Estimated by a model fitted to DFT

## HfZrO₄ (HZO) (Pc), Be_Zr–W_Zr complex, chemically ordered alloy
estimated HSE06 results
remark: shallow levels aren't counted
transition level above valence band (+4/+3): 0.17 eV

## HfO₂ (hafnium oxide) (Pca2₁), pair made of Hf-site Zr and an interstitial vanadium atom
estimated HSE06 results
remark: shallow levels aren't counted
transition level above valence band (+3/+2): 2.61 eV

## β-Ga2O3 (C2/m), Ta on Ga's site next to interstitial Li
surrogate HSE06 results
remark: shallow levels aren't counted
transition level above valence band (+3/+2): 2.97 eV

## GaN (gallium nitride), Y_Ga–V_N complex
ML-HSE06 results
remark: shallow levels aren't counted
transition level above valence band (+2/+1): 0.49 eV

## zinc-blende GaAs (F-43m), Ca on Ga's site next to Fe on Ga's site
surrogate HSE06 results
remark: shallow levels aren't counted
transition level above valence band (-1/-2): 0.83 eV

## wurtzite ZnO (P63mc), N on O's site next to interstitial O
estimated HSE06 results
remark: shallow levels aren't counted
transition level above valence band (+1/0): 1.29 eV

## ceria (CeO₂), Al_Ce–N_O complex
ML-estimated HSE06 results
remark: shallow levels aren't counted
transition level above valence band (+4/+3): 1.48 eV

## sapphire (alumina), C_O–V_Al complex
ML-predicted HSE06 results
remark: shallow levels aren't counted
transition level above valence band (-1/-3): 4.65 eV